{"formula": "amorphous Ti57Ba36Nb7 oxide", "xc": "ML-r2SCAN+rVV10", "remark": "a learned potential made the glass", "mass density [g/cm3]": 4.55}
{"formula": "amorphous B0.58Si0.28Ga0.14O1.64", "xc": "ML-r2SCAN+rVV10", "remark": "a learned potential made the glass", "mass density [g/cm3]": 2.29}